{"formula": "GeIn2Ir3Te6", "sg": "P-3m1, trigonal", "xc": "ML-r2SCAN+rVV10", "estimated energy gap [eV]": 0.00}
{"formula": "Cu2NiF8", "sg": "P21", "xc": "ML-r2SCAN+U", "hole effective mass [m_0]": 10.1}
{"formula": "Be3MnS4", "sg": "P3m1, trigonal", "xc": "ML-r2SCAN, with HSE06's ε∞", "static relative permittivity": 7.3}
{"formula": "BFe2Mn(100)", "sg": "Pnma, orthorhombic", "xc": "ML-r²SCAN", "WF [eV]": 3.98}
{"formula": "Pd5Se6Tl2(111)", "sg": "P42/mnm, tetragonal", "xc": "ML-RPBE", "OH adsorption energy (RPBE) [eV]": 0.72}
{"formula": "CuInS4Si", "sg": "I-4, tetragonal", "case": "Mg_Cu center, growth conditions most conducive to defect formation", "xc": "ML-r2SCAN with HSE06 band edges", "remark": "further charges may be stable", "formation energy with the Fermi level at midgap [eV]": 0.43}
{"formula": "Ga2P4Sr3", "sg": "C2/c, monoclinic", "case": "S_P center", "xc": "ML-HSE", "remark": "further charges may be stable", "(+1/0) charge transition level above the VBM [eV]": 1.51}
{"formula": "Ga2Re3Ag3Pb6O21", "sg": "C2/m", "xc": "ML-r²SCAN", "enthalpy of formation [eV atom⁻¹]": -1.44}
{"formula": "Al3BN(010)", "sg": "Pnma, orthorhombic", "xc": "ML-r²SCAN", "γ_surf [J m⁻²]": 1.48}
{"formula": "PdBi2/1L-SnS contact", "xc": "ML-r2SCAN+rVV10 with HSE06 band edges", "remark": "this method failed a lab check", "n-SBH [eV]": 0.79}
{"formula": "Rh3Ba/a-HfO2 gate stack", "xc": "ML-r²SCAN", "remark": "a learned potential made the glass; this method failed a lab check", "metal gate effective work function [eV]": 3.55}
{"formula": "AsS2Tl", "sg": "P-3m1, trigonal", "xc": "ML-r²SCAN", "shear modulus of elasticity [GPa]": 9.4}
{"formula": "Rb9S21SbSc4", "sg": "F-43m, cubic", "xc": "ML-r2SCAN+rVV10", "compression modulus [GPa]": 29.2}
{"formula": "Al23C3N25Si3Y2(01-1)", "sg": "P-1, triclinic", "case": "from the bulk band edges", "xc": "ML-HSE", "VBM depth below vacuum [eV]": 5.36}
{"formula": "SrTiO3/Y0.5Bi0.5GaO3 on BaHf0.5Sn0.5O3(001)", "xc": "an ML model of a dielectric-dependent hybrid + spin-orbit coupling", "remark": "this method failed a lab check", "band offset CBM(Y0.5Bi0.5GaO3) − CBM(SrTiO3) [eV]": 1.15}
{"formula": "AgK2Na5O9Pu", "sg": "P21/m, monoclinic", "xc": "ML-r²SCAN", "average electron effective mass [m_0]": 13.1}
{"formula": "Ba2BiSbSe5", "sg": "Pnma", "case": "(011) surface, from the bulk band edges", "xc": "ML-HSE", "VBM depth below vacuum [eV]": 5.00}
{"formula": "GaMoO6Pb", "sg": "P1, triclinic", "case": "at T = 300 K", "xc": "ML-r2SCAN+U", "phonon thermal conductivity of the isotopically pure crystal [W/(m·K)]": 2.72}
{"formula": "IO4Pr", "sg": "I41/a, tetragonal", "xc": "ML-HSE", "remark": "4f levels left out", "estimated energy gap [eV]": 4.36}
{"formula": "amorphous Ge63H27Si5O5 (2.259 g/cm3)", "xc": "ML-r2SCAN+rVV10", "remark": "a learned potential made the glass", "formation energy E_f [eV atom⁻¹]": 0.13}
{"formula": "BLi2Pt3(111)", "sg": "P4332, cubic", "xc": "ML-r²SCAN", "γ_surf [J m⁻²]": 1.43}
{"formula": "Fm-3m KI(100) on Cmcm DyCl3(010), fit 2", "xc": "ML-r2SCAN+rVV10 with HSE06 band edges", "remark": "4f levels left out", "band offset VBM(KI) − VBM(DyCl3) [eV]": 2.51}
{"formula": "NaNbO3", "sg": "Cmc21, orthorhombic", "xc": "ML-r2SCANh", "ion-clamped dielectric constant": 4.27}
{"formula": "Hf2Te3", "sg": "P-4m2, tetragonal", "xc": "ML-GGA-PBEsol", "shear modulus of elasticity [GPa]": 32.9}
{"formula": "amorphous MgO-Al2O3-Ta2O5 (molar ratio 62.1:28.3:9.7)", "xc": "ML-r²SCAN", "remark": "a learned potential made the glass", "estimated gap with tail states [eV]": 3.99}
{"formula": "Ge3N4", "sg": "Fd-3m, cubic", "case": "Cr_Ge center", "xc": "ML-HSE", "remark": "further charges may be stable", "(0/−1) charge transition level above the VBM [eV]": 2.45}
{"formula": "Te7H12AgClP2O7S", "sg": "P-1", "xc": "ML-HSE", "estimated energy gap [eV]": 2.24}
{"formula": "amorphous Ti44Pb39Te17 oxide", "xc": "ML-r2SCAN+rVV10", "remark": "a learned potential made the glass", "Young's modulus [GPa]": 49.9}
{"formula": "Tl2Cu2MnO6", "sg": "C2/m", "xc": "ML-r²SCAN", "hole effective mass [m_0]": 1.77}
{"formula": "Ca2ZrO4", "sg": "Pbam", "case": "Nb on Zr's site", "xc": "ML-r2SCAN with HSE06 band edges", "remark": "further charges may be stable", "(0/−1) charge transition level above the VBM [eV]": 5.10}
{"formula": "Pb(001) on SnO2-ended BaSnO3(001) (cubic perovskite structure)", "xc": "ML-r2SCAN+rVV10", "remark": "this method failed a lab check", "work of separation W_sep [J m⁻²]": 0.86}
{"formula": "C8H6O2CdN4", "sg": "Cmcm, orthorhombic", "xc": "ML-r2SCAN+rVV10", "enthalpy of formation [eV atom⁻¹]": -0.15}